Estimated by a model fitted to DFT

| compound | symmetry | system | theory | activation energy for migration [eV] |
|---|---|---|---|---|
| BN | P63/mmc | interstitial Ba diffusion, hexagonal, charge +2 | surrogate r2SCAN | 0.58 |